| Formula | Symmetry | Case | Method | Remark | Result |
|---|---|---|---|---|---|
| rhodium | - | single titanium impurity atom | ML-DFT-r2SCAN | - | solution enthalpy referenced to the pure solute element -2.7 eV |
| PbSb2S4 | Pnma | (101) surface | an ML model of the study of adsorption in HSE06 (starting from r2SCAN's structures) | - | HSE06 adsorption energy of OH 0.9 eV |
| ML HfSe$_{2}$ in contact with Tl(10$\bar{1}$0) | - | - | ML-r2SCAN+rVV10 with HSE06 band edges | this method failed a lab check | barrier height Φ$_{Bn}$ 0.2 eV |
| Sr4MnBeZn2Se4S4 | P1 | - | ML-r2SCAN+rVV10 | - | shear modulus 28 GPa |
| Pt2(PO4)Cl | P21/c | - | ML-DFT-r2SCAN | - | CBM effective mass 2.3 m₀ |
| Mo$_{3}$Ge contact on InGaAs$_{2}$(001) | - | - | ML-DFT-r2SCAN | - | interfacial energy 1.3 J/m² |
| GaSb$_{0.3125}$As$_{0.6875}$–Ga$_{0.0625}$Al$_{0.9375}$As heterointerface, coherently strained to (001)-oriented ZnSe | - | - | ML-HSE06 + SOC | this method failed a lab check | valence band offset E$_{v}$(GaAs$_{0.6875}$Sb$_{0.3125}$) − E$_{v}$(Al$_{0.9375}$Ga$_{0.0625}$As) 1.0 eV |
| amorphous Al69La15Ta11Ti5 oxide | - | - | ML-DFT-HSE06 | a learned potential made the glass | predicted energy gap including band tails 4.9 eV |
| CoAl(110) on TiO2(110) (rutile structure) | - | - | ML-r2SCAN+rVV10 with HSE06 band edges | - | barrier height Φ$_{Bn}$ 0.4 eV |
| Ni$_{2}$O | P6$_{3}$mc, no. 186 | - | ML-DFT-r2SCAN | - | enthalpy of formation -0.5 eV/atom |
| GdRuCl6 | Fdd2 | (010) surface | an ML model of the study of adsorption in HSE06 (starting from r2SCAN's structures) | - | hydrogen adsorption energy calculated with the HSE06 hybrid functional -0.2 eV |
| cubic La$_{2}$Zr$_{2}$O$_{7}$(110) contacted by trigonal Co$_{2}$AlSi$_{2}$(0001) | - | - | ML-r2SCAN+rVV10 with HSE06 band edges | this method failed a lab check | barrier height Φ$_{Bn}$ 1.8 eV |
| CuOF | P21/c | - | ML-DFT-r2SCAN | - | shear modulus 39 GPa |
| R-3c PrAlO3(0001) on P-3m1 SnSe2(0001) | - | - | ML-r2SCAN+rVV10 with HSE06 band edges | 4f levels left out | valence band offset E$_{v}$(PrAlO$_{3}$) − E$_{v}$(SnSe$_{2}$) -1.0 eV |
| PSr$_{4}$ | Fdd2, no. 43 | - | ML-r2SCAN+rVV10 | - | incompressibility 16 GPa |
| LaPd2Zn3 | P6/mmm | - | ML-DFT-r2SCAN | - | plasma frequency 5.5 eV |
| B$_{8}$In$_{8}$O$_{5}$S$_{35}$Sr$_{16}$ | Cmc2$_{1}$, no. 36 | - | ML-DFT-r2SCAN | - | optical dielectric constant 4.6 |
| As$_{4}$S$_{8}$Sb(100) surface | F$\bar{4}$3m, no. 216 | - | ML-r2SCAN+rVV10 | - | specific surface energy 0.2 J/m² |
| Cl$_{8}$Cs$_{5}$ISe$_{4}$W$_{2}$ | Immm, no. 71 | Cs_W + W_Cs antisite pair, charge: 0 | ML-r2SCAN+rVV10 | - | formation energy of a pair of neighbouring anti-site defects 4.6 eV |
| bilayer TiSiTe | - | - | ML-r2SCAN+rVV10 | this method failed a lab check | ideal work of separation 0.46 J/m² |
| Y2MgSiO6 | R-3 | at 300 K | ML-DFT-r2SCAN | - | monoisotopic lattice thermal conductivity 4 W m-1 K-1 |
| Rh$_{4}$TcZr$_{5}$(001) surface | P4/mmm, no. 123 | - | ML-RPBE | - | adsorption energy of atomic hydrogen at the GGA-RPBE level -0.6 eV |
| Ruddlesden-Popper Mn$_{2}$O$_{7}$Sr$_{3}$ | - | - | ML-DFT-r2SCAN | - | enthalpy of formation -2.7 eV/atom |
| Ga$_{5}$Rh$_{6}$V | Cmmm, no. 65 | - | ML-DFT-r2SCAN | - | enthalpy of formation -0.7 eV/atom |